Machine-learning estimates, not calculations

Task: estimate the estimated r2SCAN+rVV10 result for TaN (10-11) (P-62m) on top of orthorhombic BaCO3 (101) (remark: this method failed a lab check: work of separation).
Answer: work of interfacial separation 1.29 J/m²